Estimates from a network trained on simulations for known or invented materials.

We ran ML-r2SCAN with HSE06 band edges on H in an interstitial position (H_i) in MgGeN2 (magnesium germanium nitride) (I-42d) (at the chemical potential limit most favorable to the defect) (remark: further charges may be stable) and found that its defect formation energy of the +1 charge state for EF at the valence band edge is -0.62 eV.
When a substitutional As impurity at the O site (AsO) in ScTaO4 (scandium orthotantalate) (P2/c) (at the chemical potential limit most favorable to the defect) is calculated with ML-r2SCAN with HSE06 band edges (remark: further charges may be stable), the defect formation energy of the +1 charge state for EF at the valence band edge is 0.56 eV.